Estimated by a model fitted to DFT

crystal  functional  remark  work of separation [J/m²]
cubic LaRh₂(100) on top of hexagonal Hf₅Ge₃(101̄0)  surrogate r2SCAN+rVV10  -  3.76
hexagonal C(0001) on top of tetragonal CuMnAs(100)  surrogate r2SCAN+rVV10  -  0.39
cubic LuPd(111) on top of hexagonal Hf(0001)  surrogate r2SCAN+rVV10  -  3.25
Os(0001) in contact with Y-terminated YB₂(112̄1) (aluminium diboride type)  surrogate r2SCAN+rVV10  this method has passed no lab check, and failed one on pairs that react  2.8
fcc Cu(100) on top of antiperovskite K₃OI(110)  surrogate r2SCAN+rVV10  this method failed a lab check: work of separation  0.42
cubic Ba₂MgWO₆(100) on top of cubic GaP(110)  surrogate r2SCAN+rVV10  -  0.82
Pd(001) on Al-ended AlB2(0001) (aluminium diboride structure)  surrogate r2SCAN+rVV10  this method has passed no lab check, and failed one on pairs that react  5.36
hexagonal AuSn(0001) on top of B2 TiTc(111)  surrogate r2SCAN+rVV10  -  4.37
P-31m Ta2N(0001) on P63/mmc Ti3SiC2(0001)  surrogate r2SCAN+rVV10  -  6.22
C15 LuIr₂(100) on top of SiO₂(100) (I4̄2d)  surrogate r2SCAN+rVV10  this method failed a lab check: work of separation  2.45
B20 PdGa(100) on top of monoclinic Nb₂Se(001)  surrogate r2SCAN+rVV10  -  1.44
Pm-3m HoMg(110) on Fm-3m NbN(100)  surrogate r2SCAN+rVV10  -  2.57
tetragonal TaMoN(001) on top of rhombohedral B₁₃C₂(011̄5)  surrogate r2SCAN+rVV10  -  1.78
hexagonal YGa₂(112̄0) on top of bcc K(110)  surrogate r2SCAN+rVV10  -  0.95
monoclinic MoO₂(100) on top of B2 ErMg(110)  surrogate r2SCAN+rVV10  -  3.41
Cu3Au-type PaIr₃(111) on top of cubic NdB₆(111)  surrogate r2SCAN+rVV10  -  3.94
orthorhombic BaI₂(101) on top of cubic HfO₂(110)  surrogate r2SCAN+rVV10  -  0.71
Pm-3m LuPd(100) on P-3m1 HfS2(0001)  surrogate r2SCAN+rVV10  this method failed a lab check: work of separation  2.11
tetragonal WB(112) on top of bcc Na(100)  surrogate r2SCAN+rVV10  -  1.36
bcc Ta(111) on top of rhombohedral SrZrN₂(101̄4)  surrogate r2SCAN+rVV10  this method failed a lab check: work of separation  2.15
I4/mcm Hf2Ge(101) on P6/mmm NdGa2(10-12)  surrogate r2SCAN+rVV10  -  2.55
defect chalcopyrite ZnAl₂Te₄(100) on top of tetragonal KGa₃(112)  surrogate r2SCAN+rVV10  -  0.82
C2/m CoGe(001) on Pmc21 AlGaN2(010) [wurtzite (10-10)]  surrogate r2SCAN+rVV10  this method failed a lab check: work of separation  2.21
rhombohedral Ni₃Se₂(011̄2) on top of cubic LaPb₃(100)  surrogate r2SCAN+rVV10  -  1.11
hexagonal Zr(0001) on top of rhombohedral Bi₂Se₃(0001)  surrogate r2SCAN+rVV10  this method failed a lab check: work of separation  2.54
cubic YbHg(100) on top of rock-salt NdTe(100)  surrogate r2SCAN+rVV10  -  1.32
L21 Co₂FeAl(110) on top of cubic ZrO₂(110)  surrogate r2SCAN+rVV10  this method failed a lab check: work of separation  1.51
hexagonal Zn(101̄0) on top of orthorhombic SrCaGe(100)  surrogate r2SCAN+rVV10  this method failed a lab check: work of separation  1.19
cubic Ta₃Al₂C(110) on top of cubic FeCo(110)  surrogate r2SCAN+rVV10  -  3.86
cubic LaS(100) on top of bcc Na(110)  surrogate r2SCAN+rVV10  -  0.4
Sc(0001) on Li3PO4(110) (lithiophosphate structure)  surrogate r2SCAN+rVV10  this method failed a lab check: a work of adhesion's change between two substrates  0.91
cubic YB₁₂(100) on top of orthorhombic MoO₃(100)  surrogate r2SCAN+rVV10  this method failed a lab check: work of separation  2.23